The ML-estimated cell parameter c of SiP5As3O19 [P63] at room temperature is 7.9 angstroms. The ML-estimated cell parameter c of YbRh1.9Ni0.1Pb [I4/mmm] at room temperature is 9.2 angstroms.